the silver magnesium tin selenide Ag<sub>2</sub>MgSnSe<sub>4</sub> (#36) was studied in ML-r²SCAN, where its zero point energy equals 24.8 meV/atom.

the scandium tantalum carbide Sc<sub>4</sub>TaC<sub>3</sub> (#194) was studied in ML-r²SCAN, where its zero point energy equals 60.9 meV/atom.

Within ML-r²SCAN, the calcium silver zinc arsenide CaAgZnAs<sub>2</sub> (#156) is found to have a zero point energy of 24.4 meV/atom.

Within ML-r2SCAN+rVV10, Na<sub>2</sub>LiTh<sub>2</sub>AgSe<sub>6</sub> (#129) is found to have a zero point energy of 23.3 meV/atom.

the titanium vanadium sulfide TiV<sub>2</sub>S<sub>4</sub> (#12) was studied in ML-r²SCAN, where its zero point energy equals 44.8 meV/atom.

AgMgMn3 (C2/m) was studied in ML-r²SCAN, where its zero point energy equals 29.3 meV/atom.

Within ML-r2SCAN+rVV10, Ga<sub>3</sub>CuTe<sub>2</sub>Se<sub>6</sub>S<sub>2</sub> (#1) is found to have a zero point energy of 29.0 meV/atom.

the magnesium iron iridium telluride MgFeIrTe<sub>6</sub> (#163) was studied in ML-r2SCAN+U, where its zero point energy equals 23.4 meV/atom.

Within ML-r²SCAN, Ba6Na2Ta2Se9S3 (P1) is found to have a zero point energy of 24.1 meV/atom.

Ba4Ti3Al2SnB6O24 (P63/m) was studied in ML-r2SCAN+rVV10, where its zero point energy equals 91 meV/atom.

Within ML-r2SCAN+U, the magnesium indium palladium oxide Mg<sub>2</sub>InPdO<sub>6</sub> (#146) is found to have a zero point energy of 68.6 meV/atom.

Within ML-r2SCAN+U, the barium manganese molybdenum oxide Ba<sub>2</sub>MnMoO<sub>6</sub> (#14) is found to have a zero point energy of 53.0 meV/atom.

GaGeO (#166) was studied in ML-r2SCAN+rVV10, where its zero point energy equals 49.1 meV/atom.

Within ML-r²SCAN, the zirconium silicide Zr<sub>2</sub>Si (#140) is found to have a zero point energy of 39.6 meV/atom.

Within ML-r²SCAN, the palladium zinc carbide Pd<sub>3</sub>ZnC (#166) is found to have a zero point energy of 39.6 meV/atom.

the vanadium nickel phosphide VNiP (#25) was studied in ML-r²SCAN, where its zero point energy equals 48.9 meV/atom.

Within ML-r2SCAN+rVV10, BeAl<sub>8</sub>CdAs<sub>8</sub>S<sub>2</sub> (#12) is found to have a zero point energy of 45.8 meV/atom.

Ag2GeTe3 (Cmc21) was studied in ML-r²SCAN, where its zero point energy equals 19.7 meV/atom.

Within ML-r²SCAN, NdOCl (#129) is found to have a zero point energy of 44.1 meV/atom.

SrAg<sub>2</sub>PS (#139) was studied in ML-r²SCAN, where its zero point energy equals 26.2 meV/atom.

Within ML-r2SCAN+rVV10, Ba3LaP3 (P213) is found to have a zero point energy of 24.5 meV/atom.

Within ML-r²SCAN, Mn<sub>3</sub>In<sub>2</sub>Si<sub>3</sub>O<sub>12</sub> (#230) is found to have a zero point energy of 78 meV/atom.

Within ML-r2SCAN+U, the copper manganese aluminum oxide CuMn<sub>2</sub>AlO<sub>6</sub> (#2) is found to have a zero point energy of 76 meV/atom.

the La-Sc-Ga compound La<sub>2</sub>ScGa (#225) was studied in ML-r²SCAN, where its zero point energy equals 17.7 meV/atom.